Estimated by a model fitted to DFT

With surrogate r2SCAN+rVV10, we obtain for P42/mnm IrO2(110) on I4/m Ta4N5(001) an interfacial work of separation of 3.8 J m-2.